Estimates for ideal, clean interfaces

Formula & Theory & Remark & Work of separation [J/m²] \\
\hline
Os(0001)/Ba2ZnSb2(010) & estimated r2SCAN+rVV10 & this method failed a lab check: work of separation & 1.83 \\
Pb(001)/WO3(−101) interface & estimated r2SCAN+rVV10 & this method failed a lab check: a work of adhesion's change between two substrates & 0.61 \\
AuBr(001)/orthorhombic BaTiO3(100) & estimated r2SCAN+rVV10 & - & 0.47 \\
Ca(111)/ZrNi3(0001) & estimated r2SCAN+rVV10 & - & 2.42 \\
CaI2(0001)/YOF(0001) & estimated r2SCAN+rVV10 & - & 0.2 \\
Fm-3m Co(111) on Cmcm ScGe2(001) & estimated r2SCAN+rVV10 & - & 3.19 \\
SrGa4(103)/Fe(110) & estimated r2SCAN+rVV10 & - & 2.58 \\
YCu5(10-10)/Cu(100) & estimated r2SCAN+rVV10 & - & 2.78 \\
SiO2(001) [P41212]/monoclinic BiVO4(010) & estimated r2SCAN+rVV10 & - & 2.25 \\
P63/mmc NiAs(10-10) on R-3m CuRhO2(10-11) & estimated r2SCAN+rVV10 & this method failed a lab check: work of separation & 1.58 \\
cubic HfO2(110)/c-BN(110) & estimated r2SCAN+rVV10 & - & 2.49 \\
Nb3Pt(100)/Sb(0001) & estimated r2SCAN+rVV10 & - & 2.49 \\
GaAs(110)/KDyS2(10-14) & estimated r2SCAN+rVV10 & - & 0.53 \\
CoAl(110)/Li2Se(110) & estimated r2SCAN+rVV10 & this method failed a lab check: work of separation & 0.96 \\
CoSi2(110)/Gd2Ti2O7(110) & estimated r2SCAN+rVV10 & this method failed a lab check: work of separation & 1.08 \\
NbP(001)/Cu2ZnSnS4(001) & estimated r2SCAN+rVV10 & this method failed a lab check: work of separation & 3.02 \\